Q: What does ML-HSE06 hybrid DFT give for a Sr interstitial in Ca3SrO4 (P4/mmm, No. 123) (remark: further charges may be stable)?
A: The charge-state transition level (+1/0) referenced to the VBM is 4.94 eV.